formula & symmetry & case & theory & remark & result \\
\hline
Ti2Pt9Sn & P-3m1 & - & ML-r²SCAN & - & predicted band gap 0.00 eV \\
Te$_{0.7}$B$_{0.3}$O$_{1.85}$ glass & - & - & ML-r2SCAN+rVV10 & a learned potential made the glass & Young's modulus 46.3 GPa \\
Ba2Cu2AmNbO8 & P4/mmm & - & ML-r2SCAN+U & without LO-TO splitting & highest zone-center phonon frequency 720 cm-1 \\
Cs$_2$Tl$_6$Te$_{42}$Ir$_6$Pd$_{15}$ & Pm, No. 6 & - & ML-r2SCAN+rVV10 & - & shear modulus 20.2 GPa \\
LuGa$_2$Ag & Cmcm, No. 63 & - & ML-r²SCAN & - & phonon-limited resistivity at 300 K 22.9 μΩ cm \\
Rb$_3$LuMg$_3$In$_4$F$_{24}$ & Imma, No. 74 & (110) face & ML-r²SCAN & - & ionization energy 7.93 eV \\
V$_6$Tc$_3$Mo$_2$Se$_6$S$_{14}$ & P2$_1$, No. 4 & - & ML-r2SCAN+rVV10 & - & plasma frequency 0.32 eV \\
YPdPtAl & P$\bar{3}$m1, No. 164 & Pt/Pd site exchange, charge: 0 & ML-r²SCAN & - & energy to exchange two nearby atoms 0.35 eV \\
BeZn$_2$Te$_3$ & Cmc2$_1$, No. 36 & - & ML-r2SCAN and r2SCAN+rVV10 & - & static dielectric constant 9.6 \\
RbCs2AsO4 & I-42m & - & ML-r²SCAN & - & hole mass 6.4 m_e \\
ZrSe$_3$(001) deposited on Ti(0001) & - & - & ML-r2SCAN+rVV10 & this method failed a lab check & work of separation 3.02 J/m² \\
P63mc AlN(10-10) on Pm-3m Ca3SnO(100) & - & - & ML-r2SCAN+rVV10 with HSE06 band edges & - & valence offset (film less substrate) -4.11 eV \\
BiO3 & Imm2 & - & ML-r2SCAN and HSE06 & - & static dielectric constant 16.2 \\
Ti$_4$In$_3$Fe$_8$ & P4mm, No. 99 & - & ML-r²SCAN & - & bulk modulus 112 GPa \\
MgTi2Sn2N6 & C2/m & (001) surface, from the bulk band edges & ML-HSE06 & - & ionization energy 4.93 eV \\
ScPd$_3$/H-terminated diamond(111) Schottky junction & - & - & ML-r2SCAN with HSE06 band edges & this method failed a lab check & electron barrier 4.48 eV \\
Mn$_2$La$_3$Rh$_3$O$_{13}$ & P6$_3$/m, No. 176 & - & ML-r²SCAN & - & predicted band gap 0.48 eV \\
KBa$_6$GdSn$_2$Ti$_6$O$_{24}$ & Cm, No. 8 & - & ML-HSE06 & - & predicted band gap 3.81 eV \\
SiW3Au2 & R3 & Si and W on each other's sites, charge: 0 & ML-r²SCAN & - & energy to exchange two nearby atoms 1.64 eV \\
NiSb$_2$/Si(110) Schottky junction & - & - & ML-r2SCAN with HSE06 band edges & this method failed a lab check & electron barrier 0.63 eV \\
rhodium diphosphide & P2$_1$/c, No. 14 & Ge replacing P, in the growth that favours it most & ML-r2SCAN with HSE06 band edges & further charges may be stable & formation energy with Fermi level in mid gap 0.51 eV \\
In$_{0.1875}$Ga$_{0.8125}$As$_{0.1875}$P$_{0.8125}$/CdMgSe (Cd content 31.25%) heterojunction, strained to Ge (110) & - & - & ML-HSE06 + SOC & this method failed a lab check & hole barrier from the first layer into the second 0.96 eV \\
K/AlAs(001) Schottky junction & - & - & ML-r²SCAN & - & interface energy -0.05 J/m² \\
Ti3RuW2 & Pmmm & (010) surface & ML-r²SCAN & - & work function 4.57 eV \\